# Approximate values from a learned model for real and hypothetical materials (not first-principles results)

When SiO<sub>2</sub>/HfO<sub>2</sub> (amorphous, oxide dipole layer with Lu/Zr = 50/50) is calculated with ML-r²SCAN (remark: a learned potential made the glass; this method failed a lab check; the HfO2 is largely crystalline), the threshold voltage shift is -0.143 V.
We ran ML-r²SCAN on amorphous SiO2/HfO2 with an oxide layer of 50% Po and 50% Ti (remark: a learned potential made the glass; this method failed a lab check; the HfO2 is largely crystalline) and found that its threshold voltage shift is -0.741 V.
We ran ML-r²SCAN on the a-SiO<sub>2</sub>/a-HfO<sub>2</sub> heterostructure with a ternary oxide interlayer of 50 cation% Nb and 50 cation% P at a cation sheet density of 3.6×10¹⁴ cm⁻² (remark: a learned potential made the glass; this method failed a lab check; the HfO2 is largely crystalline) and found that its threshold voltage shift is -0.383 V.
When SiO<sub>2</sub>/HfO<sub>2</sub> (amorphous, oxide dipole layer with Ce/Sc = 75/25) is calculated with ML-r²SCAN (remark: a learned potential made the glass; this method failed a lab check; the HfO2 is largely crystalline), the threshold voltage shift is -0.438 V.